Surrogate-model predictions

Li(110)/LaInO3(100) stack / ML-r2SCAN+rVV10 (remark: this method failed a lab check: a work of adhesion's change between two substrates) / work of separation 2 J/m²
AlAs(111)B (F-43m) covered by Rh(111) (Fm-3m) / ML-r2SCAN+rVV10 (remark: this method failed a lab check: work of separation) / work of separation 3.2 J/m²
ZrW2(100) (Fd-3m) covered by MnPd(001) (P4/mmm) / ML-r2SCAN+rVV10 / work of separation 4.5 J/m²
InGaP2(112) (P-4m2) [zincblende (110)] covered by LaCuOS(001) (P4/nmm) / ML-r2SCAN+rVV10 / work of separation 1.1 J/m²
P4132 Nb3Al2C(110) on Fm-3m Ag(111) / ML-r2SCAN+rVV10 / work of separation 2.6 J/m²
SrGa4(101) (I4/mmm) covered by TaB2(10-11) (P6/mmm) / ML-r2SCAN+rVV10 / work of separation 2 J/m²
Sc2C(01-11) (P-3m1) covered by MoGe2(001) (Pnma) / ML-r2SCAN+rVV10 / work of separation 3.8 J/m²
Ru5Si3(010) (Pbam) covered by CoSi2(111) (Fm-3m) / ML-r2SCAN+rVV10 / work of separation 3.7 J/m²
Na3OCl(100) (Pm-3m) covered by Cu2CdSnTe4(001) (I-42m) / ML-r2SCAN+rVV10 / work of separation 0.8 J/m²
Li(110)/CaO(001) stack / ML-r2SCAN+rVV10 (remark: this method failed a lab check: a work of adhesion's change between two substrates) / work of separation 0.7 J/m²
MgBr2(0001) (P-3m1) covered by Mo(111) (Im-3m) / ML-r2SCAN+rVV10 (remark: this method failed a lab check: work of separation) / work of separation 0.5 J/m²
K2PtS2(011) (Immm) covered by BiSe2(10-1) (C2/m) / ML-r2SCAN+rVV10 / work of separation 0.5 J/m²